Estimates for ideal, clean interfaces

the face-centered cubic palladium(110)/tetragonal barium triselenide (100) interface was studied in ML-predicted r²SCAN+rVV10 (remark: this method failed a lab check: work of separation), where its interface separation energy equals 2.33 J/m^2.